These calculated values have been blurred a little, so none is exact

Calculations on the N_S–N_S pair in 2H-MoS₂ (P6₃/mmc, hexagonal) with approximate HSE (remark: N_S–N_S(-2) has its parts in two layers) yield a binding energy of the complex (Fermi energy at mid-gap, energy released on pairing) of -0.21 eV.

Calculations on the C_O–Hᵢ pair in HfZrO₄ (Pc, monoclinic) (ordered arrangement of the alloy atoms) with approximate HSE yield a (1+/1-) level relative to the valence band maximum of 3.08 eV.

Calculations on the Mo_W–Va_W pair in 2H-WS₂ with approximate HSE yield a (0/1-) level relative to the valence band maximum of 0.33 eV.

Calculations on Hf migration by the interstitial mechanism in SrTiO3 (I4/mcm) (tetragonal, charge +4) with approximate r²SCAN yield a three-dimensional migration energy of 2.75 eV.

With approximate HSE, we obtain for C on Si's site next to Hf on Si's site in alpha-quartz SiO2 (P3221) (remark: C_Si–Hf_Si(-2) can rearrange into a lower defect; C_Si–Hf_Si(-2) has rearranged away from the named sites; the host may rearrange around C_Si–Hf_Si(-2); C_Si–Hf_Si can rearrange into a lower defect; some electrons of C_Si(-2) may be the host's own; the host may rearrange around C_Si(-2)) a binding energy of the complex ((C_Si-Hf_Si)²⁻ formed from C_Si²⁻ + Hf_Si⁰, energy released on pairing) of 2.61 eV.

With approximate HSE, we obtain for the C_As–Si_Al pair in zinc blende AlAs a binding energy of the complex (Fermi energy at mid-gap, energy released on pairing) of 0.39 eV.

Calculations on Se on Si's site next to interstitial O in diamond cubic Si (Fd-3m) with approximate HSE yield a binding energy of the complex ((Se_Si-Oᵢ)¹⁺ formed from Se_Si¹⁺ + Oᵢ⁰, energy released on pairing) of -0.03 eV.

Calculations on Ca on Ga's site next to a vacancy of Ga in wurtzite GaN (P63mc) with approximate HSE (remark: Ca_Ga–v_Ga(+1) can rearrange into a lower defect; the host may rearrange around Ca_Ga–v_Ga(+1); the host may rearrange around Ca_Ga–v_Ga(0); Ca_Ga–v_Ga can rearrange into a lower defect) yield a (1+/0) level's depth below the conduction band minimum of 2.36 eV.

With approximate HSE, we obtain for the Be_Al–Hf_Al pair in wurtzite AlN a (1+/0) level relative to the valence band maximum of 0.55 eV.

Calculations on Mg migration by the interstitial mechanism in HfSiO4 (I41/amd) (zircon-type, charge +2) with approximate r²SCAN yield an Em along [0 0 1] of 0.29 eV.

Calculations on the Ga_Zr–Si_Zr pair in monoclinic ZrO₂ (P2₁/c, monoclinic) with approximate HSE (remark: some electrons of Ga_Zr–Si_Zr(-3) may be the host's own; the host may rearrange around Ga_Zr–Si_Zr(-3)) yield a (1-/3-) level relative to the valence band maximum of 4.73 eV.

Calculations on interstitial Ga (Gaᵢ) diffusion in rhombohedral YOF (triply positive) with approximate HSE (remark: In r2SCAN a form with the displaced host atom further from the guest, or the host further rearranged, lies up to 0.4 eV below the lowest compact form; In r2SCAN the search met a form with two or more host atoms on other elements' sites, 2.1 eV under the path's top) yield an energy barrier for migration within the (0 0 1) plane of 1.89 eV.